Approximate values from a learned model (not simulated directly)

ML-r2SCAN with HSE06 band edges run on Y₂Ca₃O₆ (I4/mmm), Hf dopant on an Y site (remark: further charges may be stable) finished: E(+1/0) - E_VBM = 4.0 eV
ML-r2SCAN+rVV10 run on Ba₄Te₂Se (R3̄m) finished: bulk modulus K = 24 GPa
ML-r2SCAN+rVV10 run on graphite/ML WSSe (Se side down) contact finished: unrelaxed work of separation W_sep = 0.3 J/m^2
ML-r2SCAN meta-GGA run on InAsO₄ (C2/m), at 300 K finished: κ_lat without phonon-isotope scattering = 7 W/(m·K)
ML-r2SCAN meta-GGA run on CuRhNiGe (I4mm) finished: predicted bandgap = 0.0 eV
ML-r2SCAN with hybrid band edges run on film of Ta₀.₇Hf₀.₃O₂.₃₅ on ML MoS₂ (remark: a learned potential made the glass; this method failed a lab check) finished: conduction band offset (Ta₀.₇Hf₀.₃O₂.₃₅ relative to MoS₂) = 1.4 eV
ML-r2SCAN+rVV10 run on amorphous Si-P-Mg-O (cation ratio Si:P:Mg = 73:18:9) (remark: a learned potential made the glass) finished: density ρ = 2.3 g/cm3
ML-r2SCAN meta-GGA run on Co₂Pd₃Cr (R3̄m) finished: bulk modulus K = 164 GPa
ML-HSE06+SOC run on Si0.625Ge0.375/Si0.8125Ge0.1875 on GaAs(001) (remark: this method failed a lab check) finished: CBO (Si₀.₈₁₂₅Ge₀.₁₈₇₅ relative to Si₀.₆₂₅Ge₀.₃₇₅) = -0.2 eV
ML-r2SCAN+rVV10 run on amorphous Se-B-Ge (23 at.% B and 5 at.% Ge, balance Se) (remark: a learned potential made the glass) finished: E_form = -0.2 eV atom⁻¹
ML-r2SCAN meta-GGA run on amorphous Se-Ga-Ge (31 at.% Ga and 20 at.% Ge, balance Se) (remark: a learned potential made the glass) finished: static dielectric constant = 15
ML-r2SCAN meta-GGA run on amorphous Si-Al-Mg-O (cation ratio Si:Al:Mg = 48:47:5) (remark: a learned potential made the glass) finished: static dielectric constant = 5.9
ML-r2SCAN meta-GGA run on Li3Ti3GeRu (I4/mmm) finished: plasma energy ħω_p = 2.4 eV
ML-r2SCAN meta-GGA run on Ga₃Bi₂La₃O₁₂ (I4̄) finished: modulus of rigidity = 52 GPa
ML-HSE06+SOC run on AlAs0.3125Sb0.6875/CdS0.625Se0.3125Te0.0625 on InP(001) (remark: this method failed a lab check) finished: CBO (CdS₀.₆₂₅Se₀.₃₁₂₅Te₀.₀₆₂₅ relative to AlAs₀.₃₁₂₅Sb₀.₆₈₇₅) = -1.0 eV
ML-r2SCAN+rVV10 run on PdTe₂/ML WSi₂N₄ contact finished: unrelaxed work of separation W_sep = 0.3 J/m^2
ML-r2SCAN meta-GGA run on ScTe4 (P4/mcc) finished: predicted bandgap = 0.0 eV
ML-r2SCAN meta-GGA run on (012)-oriented Cd₂MgO₃ surface (Immm) finished: VBM depth below vacuum = 5.0 eV
ML-HSE06 hybrid DFT run on CdMg₅O₆ (C2/m), Co dopant on a Mg site (remark: further charges may be stable) finished: E(0/-1) - E_VBM = 4.2 eV
ML-r2SCAN meta-GGA run on Mo₃PtBaO₁₂ (R3̄) finished: formation energy per atom = -2.0 eV atom⁻¹
ML-r2SCAN+rVV10 with HSE06 band edges run on CoSi₂ (110)/ML HfSe₂ contact (remark: this method failed a lab check) finished: Schottky barrier to the conduction band = 0.3 eV
ML-r2SCAN meta-GGA run on (031)-oriented Ga₉Cu₂Ca₃ surface (Immm) finished: r2SCAN-calculated adsorption energy E_ads for OOH = 2.0 eV
ML-r2SCAN meta-GGA run on InAs (001) covered by Ru₂P finished: interfacial energy = 1.0 J/m^2
ML-r2SCAN with HSE06's shift run on amorphous Co54Hf46 oxynitride with 13% N (remark: a learned potential made the glass; this method failed a lab check) finished: predicted E_g (Tauc) = 3.7 eV